According to ML-r2SCAN with hybrid band edges, a Zr2Ta2O9 gate dielectric on SiGe3 (remark: a learned potential made the glass; this method failed a lab check) has a ΔE_c (barrier for electrons) of 1.5 eV. According to ML-r2SCAN with HSE06 band edges, Si on P's site in YZnPO [P4/nmm] (remark: further charges may be stable) has an acceptor ionization energy (−/0) of 0.4 eV.